Estimated by a model fitted to DFT

| crystal | system | functional | binding energy of the pair in charge state +3 [eV] |
|---|---|---|---|
| anatase TiO2 | Co interstitial beside substitutional Be on the Ti sublattice | ML-predicted HSE06 | 1.3 |